Estimates, from a fitted model

For each compound: ML-estimated band gap E_g [eV]; ML-estimated static dielectric constant
Cs3SiSe3 (C2/c) | 3.02 7.7
Ba2Ta6P4O27 | 4.06 37.9
In1.95Ga0.05S3 | 2.21 17.5
Na2HgSiSe4 | 2.30 14.2
LuTaAgTe3 | 0.35 19.1
Li2TeMo0.3W0.7O6 | 3.84 14.2
H7LaMg2Pt | 1.41 17.6
BaTiTeS6 | 1.65 15.4
K2Zn3(SnO4)2 | 3.27 9.5
Ni1.95Bi0.05O3 (R-3c) | 0.90 13.2
Y2Co0.05B0.95F2O14Te2 | 3.48 6.7
Ba3As3FO10 | 5.06 9.4
RbBaH3 | 4.33 11.6
Ba2PBr (R-3m) | 1.84 13.2
SrLiAs0.9Sb0.1 | 1.59 17.2
Na2CdSi2S6 | 3.26 8.2